Neural-network predictions for known or invented materials.

At the ML-DFT (PBEsol) level, Si4Sb5Pt (Amm2) shows an estimated energy band gap of 0.0 eV.
At the ML-DFT (r2SCAN) level, the P2 Rh3 Si1 Ti3 (100) surface (No. 39) shows a work function Φ of 3.7 eV.